Estimated by a model fitted to DFT

Mg(10-10)/ScAlCO(10-11) stack by surrogate r2SCAN+rVV10 (remark: this method failed a lab check: work of separation) → separation work 1.51 J m-2
ScPt(110)/Na<sub>2</sub>Se(111) stack by surrogate r2SCAN+rVV10 (remark: this method failed a lab check: work of separation) → separation work 0.53 J m-2
Ni<sub>2</sub>B(101)/LuNbO<sub>4</sub>(22-1) stack by surrogate r2SCAN+rVV10 (remark: this method failed a lab check: work of separation) → separation work 1.39 J m-2
ScGe<sub>2</sub>(010)/Ba<sub>2</sub>CaWO<sub>6</sub>(001) stack by surrogate r2SCAN+rVV10 (remark: this method failed a lab check: work of separation) → separation work 1.54 J m-2
Hf<sub>2</sub>Ge(101)/CuAl(10-1) stack by surrogate r2SCAN+rVV10 → separation work 3.14 J m-2
MoN(10-10)/SiGe(110) stack by surrogate r2SCAN+rVV10 (remark: this method failed a lab check: work of separation) → separation work 2.85 J m-2
FeB-type HfSi(210)/Y(0001) interface by surrogate r2SCAN+rVV10 (remark: this method has passed no lab check, and failed one on pairs that react) → ideal work of separation (W<sub>sep</sub>) 2.65 J m-2
TaC(100)/LiGa(100) stack by surrogate r2SCAN+rVV10 → separation work 1.85 J m-2
R-3m PdCoO2(0001) on Pnma TiB(101) by surrogate r2SCAN+rVV10 → separation work 5.92 J m-2
I41md TaAs(001) on Fm-3m BaS(100) by surrogate r2SCAN+rVV10 (remark: this method failed a lab check: work of separation) → separation work 1.21 J m-2
Pm-3m FeRh(110) on P4/mbm RbAlF4(001) by surrogate r2SCAN+rVV10 (remark: this method failed a lab check: work of separation) → separation work 0.19 J m-2
Co<sub>2</sub>MnSi(110)/AgIn<sub>5</sub>Se<sub>8</sub>(001) stack by surrogate r2SCAN+rVV10 (remark: this method failed a lab check: work of separation) → separation work 1.39 J m-2